ML estimates for possibly hypothetical materials (not first-principles results).

[ML-r2SCAN shifted to the HSE06 gap] SrHfSiNiN4 (P1, No. 1): estimated onset energy in excess of the band gap Eg = 0.193 eV
[ML-r2SCAN+U shifted to the HSE06 gap] Fr2NaCoF6 (C2/m, No. 12): estimated onset energy in excess of the band gap Eg = 0.328 eV
[ML-r2SCAN shifted to the HSE06 gap] Be3O(SO4)2 (P21/m, No. 11): estimated onset energy in excess of the band gap Eg = 0.764 eV
[ML-r2SCAN shifted to the HSE06 gap] LiCeOSe (P4/nmm, No. 129): estimated onset energy in excess of the band gap Eg = 0.067 eV
[ML-r2SCAN+U shifted to the HSE06 gap] ZnMoO4 (Pc, No. 7): estimated onset energy in excess of the band gap Eg = 0.153 eV
[ML-r2SCAN shifted to the HSE06 gap] K2SeF8 (Imm2, No. 44): estimated onset energy in excess of the band gap Eg = 0.671 eV
[ML-r2SCAN+rVV10 shifted to the HSE06 gap] P30H34O2 (P-1, No. 2): estimated onset energy in excess of the band gap Eg = 0.118 eV
[ML-r2SCAN+rVV10 shifted to the HSE06 gap] Ca2HfZrS6 (P21/c): estimated onset energy in excess of the band gap Eg = 0.242 eV
[ML-r2SCAN+rVV10 shifted to the HSE06 gap] C23H28NO3As (P1, No. 1): estimated onset energy in excess of the band gap Eg = 0.036 eV
[ML-r2SCAN+rVV10 shifted to the HSE06 gap] K2MgThTe4 (P2/m, No. 10): estimated onset energy in excess of the band gap Eg = 0.598 eV
[ML-r2SCAN shifted to the HSE06 gap] Rb4ZnGe2O7 (P-1, No. 2): estimated onset energy in excess of the band gap Eg = 0.376 eV
[ML-r2SCAN+rVV10 shifted to the HSE06 gap] C12H12ClZr3O5 (P-1, No. 2): estimated onset energy in excess of the band gap Eg = 0.074 eV
[ML-r2SCAN shifted to the HSE06 gap] Ga2Ge3Se8 (P-421m, No. 113): estimated onset energy in excess of the band gap Eg = 0.304 eV
[ML-r2SCAN shifted to the HSE06 gap] Rb2Hf(BO3)2 (R-3m, No. 166): estimated onset energy in excess of the band gap Eg = 0.975 eV
[ML-r2SCAN+rVV10 shifted to the HSE06 gap] KGa5Te8 (C2, No. 5): estimated onset energy in excess of the band gap Eg = 0.388 eV
[ML-r2SCAN shifted to the HSE06 gap] SrAg2O4 (C2/c, No. 15): estimated onset energy in excess of the band gap Eg = 0.096 eV